Please note that all values here are machine-learned estimates of the indicated method's results, not actual calculations or measurements. Some random noise has been added.

Density functional theory with ML-HSE06 puts the binding energy (energy released when two neutral defects form a neutral pair) for one Fe atom in place of a host Mo atom directly beside a single Ba atom replacing Mo in MoS2 (P63/mmc) at 0.9 eV.
The pair dissociation energy (energy needed to split the neutral pair into isolated neutral defects) that ML-HSE06 assigns to a single Al adatom and Mg substituting for W in adjacent positions in the monolayer WSe2 lattice is about 1.97 eV.
For a system consisting of the first-neighbour pair formed by C substituting for Mo and P on the Te sublattice in monolayer MoTe2, the ML-HSE06 neutral complex binding energy is about 1.28 eV.
With ML-HSE06, the defect-pair binding energy (all species neutral, positive for attraction) for a single Sn atom replacing Te in the first coordination shell of the Ni-on-Te substitution in monolayer MoTe2 is 1.0 eV.
For one Cl atom in place of a host Se atom next to a single Sc atom replacing W in bulk 2H-WSe2, we find the ML-HSE06 pair binding strength (energy by which the neutral pair lies below its separate neutral constituents) to be 1.7 eV.
Note that the ML-HSE06 association energy (energy released on pairing, with all species neutral) for the first-neighbour pair formed by a single Ag atom replacing Zn and a single Ni interstitial in zinc-blende ZnS is 3.33 eV.
Checked the ML-HSE06 binding energy (energy released when two neutral defects form a neutral pair) for a pair of adjacent defects in zinc-blende InP comprising a vacant In site and the F_P substitutional defect and got 2.68 eV.
